Machine-learning estimates, not calculations

crystal	functional	remark	result
ZnPdF6(0001)/Rb2Se(111) interface	ML-predicted r2SCAN+rVV10	-	ideal work of separation (W_sep) 1.06 J m-2
Pnma PdGe(011) on P6/mmm HfB2(0001)	ML-predicted r2SCAN+rVV10	-	ideal work of separation (W_sep) 3.75 J m-2
BaPbO3(110)/TcP3(100) interface	ML-predicted r2SCAN+rVV10	-	ideal work of separation (W_sep) 2.34 J m-2
Cr3C2(001)/KCl(100) interface	ML-predicted r2SCAN+rVV10	this method failed a lab check: work of separation	ideal work of separation (W_sep) 0.48 J m-2
PdTe2(0001)/Ni3Sn4(001) interface	ML-predicted r2SCAN+rVV10	-	ideal work of separation (W_sep) 1.24 J m-2
Pt3Sn(111) on a Mo2B(101) substrate	ML-predicted r2SCAN+rVV10	this method has passed no lab check, and failed one on pairs that react	separation work 3.94 J m-2
I-42d CdSnAs2(101) on F-43m AlSb(110)	ML-predicted r2SCAN+rVV10	-	ideal work of separation (W_sep) 0.82 J m-2
Ba2Nb5O9(001)/ScAlN2(110) [wurtzite (10-10)] interface	ML-predicted r2SCAN+rVV10	this method failed a lab check: work of separation	ideal work of separation (W_sep) 1.65 J m-2
TiRe(100)/MgSb2O6(100) interface	ML-predicted r2SCAN+rVV10	this method failed a lab check: work of separation	ideal work of separation (W_sep) 4.17 J m-2
TiSe2(0001)/RbHoO2(0001) interface	ML-predicted r2SCAN+rVV10	this method failed a lab check: work of separation	ideal work of separation (W_sep) 0.41 J m-2
Ti(0001) on a Li-ended LiAlO2(101) substrate	ML-predicted r2SCAN+rVV10	this method failed a lab check: a work of adhesion's change between two substrates	separation work 1.35 J m-2
PdSb2(100)/Rh(111) interface	ML-predicted r2SCAN+rVV10	-	ideal work of separation (W_sep) 2.53 J m-2